formula & symmetry & method & bulk modulus B0 [GPa] \\
\hline
Hf2Pt3P3 & Pnma & ML-DFT (r2SCAN) & 175 \\
rhombohedral Pd2Mn2C3 & R-3m & ML-DFT (PBEsol) & 228 \\
tetragonal NaYMg30O32 & P4/mmm & ML-DFT (r2SCAN) & 163 \\
trigonal Ta5TiVCo5Si3Ni6 & P3m1 & ML-DFT (r2SCAN) & 223 \\
cubic Ru3Cd2Ga & P4_132 & ML-DFT (r2SCAN) & 173 \\
triclinic C8H12N6O3 & P-1 & ML-r2SCAN+rVV10 & 16.5 \\
Ga9Co8NiAu18 & C2/m & ML-DFT (r2SCAN) & 139 \\
orthorhombic Sr3BiAs & Cmcm & ML-r2SCAN+rVV10 & 31.7 \\
trigonal Ir2O2Se & P-3m1 & ML-DFT (r2SCAN) & 149 \\
tetragonal SrAl3P & P4/nmm & ML-DFT (r2SCAN) & 58 \\
orthorhombic Mg2TiRh3 & Cmmm & ML-DFT (r2SCAN) & 153 \\
trigonal FeRhGa & P3m1 & ML-DFT (r2SCAN) & 184 \\